Estimated by a model fitted to DFT

* silicon, Cr on Si's site next to Ge on Si's site: surrogate HSE06 (remark: shallow levels aren't counted) transition level above valence band (+1/0) 0.55 eV
* wurtzite ZnO [P63mc], C-on-Zn substitution and Sr occupying one Zn site side by side: ML-HSE06 (remark: shallow levels aren't counted) transition level above valence band (+2/0) 2.23 eV